ML estimates for real and hypothetical materials.

With ML-r²SCAN+rVV10, we obtain for the cubic KCl (100)/SiC (100) [F-43m] interface, coincidence cell 2 (remark: this method failed a lab check) an interfacial work of separation of 0.61 J/m2.
With ML-r2SCAN, we obtain for BaPb2O5 (Cmce) (at 300 K) a phonon thermal conductivity of the isotopically pure crystal of 1.97 W/(m K).
Calculations on Y3Lu7O14 (yttrium lutetium oxide) (Cm, monoclinic) with ML-r2SCAN yield an E_form of -3.72 eV/atom.
Calculations on Pb2SnNiO6 (lead tin nickel oxide) (P4mm, tetragonal) with ML-PBE0 (remark: without LO-TO splitting) yield a maximum zone-center phonon frequency (no LO-TO splitting) of 680 cm-1.